Machine-learning estimates, not calculations

ML-estimated r2SCAN+rVV10 gives hexagonal VB₂(101̄1) on an orthorhombic P₂O₅(100) substrate (remark: this method failed a lab check: work of separation) an interface separation energy of 0.4 J/m2.

ML-estimated r2SCAN+rVV10 gives orthorhombic KAs(001) on a cubic CaTe(100) substrate an interface separation energy of 0.37 J/m2.